Values estimated by a neural network for materials that may not exist (not simulated directly).

At the ML-hybrid DFT (HSE06) level, F on the Se site (F_Se) in CsAs2Se3 (Pnma) (remark: further charges may be stable) shows a transition level above valence band (0/-1) of 1.38 eV.

According to ML-r²SCAN with HSE06 band edges, GdSi on GaN(000-1) (remark: this method failed a lab check; 4f levels left out) has an electron barrier of 0.73 eV.

According to ML-TASK, Ga9ZnZr3O19 (P1) has a predicted band gap of 1.08 eV.

At the ML-r²SCAN+rVV10 level, amorphous (B0.68Al0.32)2O3 (remark: a learned potential made the glass) shows a Young's modulus of 53 GPa.

According to ML-r²SCAN+rVV10, amorphous zirconium aluminum strontium oxide (Zr0.65Al0.29Sr0.06O1.795) (remark: a learned potential made the glass) has a Young's modulus of 134 GPa.

At the ML-hybrid DFT (HSE06) level, La on the Ca site (La_Ca) in calcium thiocyanate (C2/c) (remark: further charges may be stable) shows a transition level above valence band (+1/0) of 3.38 eV.

According to ML-DFT (r2SCAN), V2Cu2MgO8 (Pmn21) has an energy of formation of -2.06 eV/atom.

According to ML-DFT (r2SCAN), the La3Cd–a-Al2O3 interface (remark: a learned potential made the glass) has a unrelaxed work of separation of 2.92 J/m².

At the ML-DFT (r2SCAN) level, HfSc2Ba3O8 (P4/mmm) shows a predicted band gap of 2.86 eV.

At the ML-DFT (r2SCAN) level, BaLuAsP3O12 (P-1) shows a static permittivity of 9.4.

At the ML-r²SCAN+U and HSE06 level, W2CrNaO8 (P2/c) shows a static permittivity of 12.7.

According to ML-hybrid DFT (HSE06), the (001) surface of Gd2Mo3S12 (P-421m) (from the bulk band edges) has an ionization energy of 6.71 eV.